Machine-learning estimates, not calculations

Within ML-r2SCAN+rVV10, a Cr3C (010) (Pnma)/La2O3 (0001) (P-3m1) junction (remark: this method failed a lab check: work of separation) is found to have a work of separation of 2.5 J m-2. Im-3m Na(100) on Pm-3m ThRh3(100) was studied in ML-r2SCAN+rVV10, where its work of separation equals 1.8 J m-2. Within ML-r2SCAN+rVV10, a Ti2C (100) (Fd-3m)/IrGe4 (10-11) (P3121) junction is found to have a work of separation of 2.8 J m-2. Within ML-r2SCAN+rVV10, Pm-3m LaSn3(100) on P-3m1 MgBr2(0001) (remark: this method failed a lab check: work of separation) is found to have a work of separation of 0.4 J m-2. a LaAlO3 (11-20) (R-3c)/Si (110) (Fd-3m) junction was studied in ML-r2SCAN+rVV10, where its work of separation equals 2 J m-2. a TiS2 (0001) (P-3m1)/GaSb (110) (F-43m) junction was studied in ML-r2SCAN+rVV10, where its work of separation equals 0.4 J m-2. an YSi (111) (Cmcm)/KNdTe2 (10-11) (R-3m) junction was studied in ML-r2SCAN+rVV10 (remark: this method failed a lab check: work of separation), where its work of separation equals 0.6 J m-2. a Pt2Si3 (10-10) (P63/mmc)/Sr2Nb2O7 (010) (Cmc21) junction was studied in ML-r2SCAN+rVV10 (remark: this method failed a lab check: work of separation), where its work of separation equals 0.9 J m-2.